Machine-learning estimates, not calculations

With ML-predicted hybrid DFT (HSE06), we obtain for interstitial C next to interstitial Cu in C [Fd-3m] (remark: shallow levels aren't counted) an ε(0/+) − E_v of 1.87 eV.

With ML-estimated hybrid DFT (HSE06), we obtain for a pair made of a sulfur monovacancy and an oxygen-for-sulfur substitution in zincblende ZnS an association energy (O_S^0 + V_S^2- ⇌ (O_S-V_S)^2-, positive if bound) of 0.34 eV.

Calculations on a pair made of lithium in an interstitial position and a silicon-for-oxygen substitution in tetragonal rutile SnO2 with ML-hybrid DFT (HSE06) yield an association energy (Si_O^0 + Li_i^+ ⇌ (Si_O-Li_i)^+, positive if bound) of 0.46 eV.

Calculations on a pair made of beryllium in an interstitial position and substitutional oxygen in diamond cubic Si with surrogate hybrid DFT (HSE06) (remark: shallow levels aren't counted) yield an E_c − ε(-/0) of 0.03 eV.

Calculations on La on Hf's site next to a vacancy of Hf in monoclinic HfO2 [P21/c] with ML-hybrid DFT (HSE06) yield an association energy (La_Hf^- + V_Hf^4- ⇌ (La_Hf-V_Hf)^5-, positive if bound) of -0.21 eV.

Calculations on a pair made of a tellurium-for-oxygen substitution and a lutetium-for-silicon substitution in Si2N2O [Cmc21] with estimated hybrid DFT (HSE06) yield an association energy (neutral defects, positive if bound) of 2 eV.

Calculations on a pair made of manganese in an interstitial position and a molybdenum-for-indium substitution in bixbyite In2O3 with ML-hybrid DFT (HSE06) (remark: shallow levels aren't counted) yield an ε(4+/5+) − E_v of 0.8 eV.

With ML-DFT (r2SCAN), we obtain for vacancy-assisted diffusion of substitutional phosphorus on niobium sites in bcc Nb a migration barrier of 1.11 eV.

With ML-estimated DFT (r2SCAN), we obtain for Pt migration by the interstitial mechanism in ZnO [P63mc] (wurtzite, charge +2) a migration barrier of 1.23 eV.

Calculations on a pair made of copper in an interstitial position and a silicon-for-aluminum substitution in alpha-Al2O3 with ML-predicted hybrid DFT (HSE06) yield an association energy (Si_Al^- + Cu_i^+ ⇌ (Si_Al-Cu_i)^0, positive if bound) of 2.14 eV.

Calculations on phosphorus diffusing interstitially in zincblende GaSb (singly positive) with ML-predicted DFT (r2SCAN) yield a migration barrier of 0.53 eV.

Calculations on vacancy-assisted diffusion of substitutional sodium on tantalum sites in WC-type TaN with ML-DFT (r2SCAN) yield a migration barrier of 3.6 eV.

Calculations on a pair made of nickel in an interstitial position and an antimony-for-gallium substitution in zincblende GaAs [F-43m] with ML-estimated hybrid DFT (HSE06) yield an association energy (Fermi level at the conduction band minimum, positive if bound) of 0.17 eV.

Calculations on titanium diffusing interstitially in rhombohedral YOF (doubly positive) with estimated DFT (r2SCAN) yield a migration barrier of 2.02 eV.

Calculations on a pair made of beryllium in an interstitial position and a cadmium-for-indium substitution in InGaZnO4 [P2/m] (alloy in an ordered configuration) with estimated hybrid DFT (HSE06) yield an association energy (neutral defects, positive if bound) of 3.55 eV.

Calculations on a pair made of a molybdenum-for-boron substitution and a lanthanum-for-boron substitution in c-BN with estimated hybrid DFT (HSE06) yield an association energy (Fermi level at the valence band maximum, positive if bound) of -0.26 eV.